Machine-learning estimates, not calculations

{"compound": "SiC", "space_group": "F-43m", "system": "interstitial Ru in charge state +1, 3C", "method": "estimated r2SCAN", "hopping barrier for long-range diffusion [eV]": 2.16}